Estimates, from a fitted model

# ML-estimated polycrystalline Young's modulus [gigapascals]; ML-estimated thermal conductivity [W/(m K)]; ML-estimated Debye temperature [kelvin]; ML-estimated mean atomic volume [Å³]
GaNbPt = 194 8.6 311 17.6
CsCuPTe3 = 24.3 0.79 137 34
Zr6Sn2Pt = 155 11.0 295 22
Ba0.5Eu0.5Ni12B6 = 232 19.5 465 10.6
AlGaCl = 43.6 13.6 260 22
Hf0.55Zr0.45B2 = 537 115 788 10.0
Cr0.17Ru0.83 = 424 43.3 517 13.5
LaSi6 = 123 5.5 456 20
LaCr0.98Ge3V0.02 = 124 3.19 255 19.1
Ba6Ru3Br2O12 = 72 2.14 259 19.0
Ti3Si2Ge = 237 10.9 589 15.2
Be0.2Cd0.8 = 63 59 209 18.9
Ti0.2W0.8C = 572 42.3 648 10.4
Ta0.22Ti0.54Nb0.2328Ru0.0072C [Fm-3m, No. 225] = 505 25.8 749 10.7
Ce0.8La0.2B6 = 288 42.4 688 10.2
Sm0.01Mg2.99Bi0.88Sb1.12 = 38.1 1.21 197 27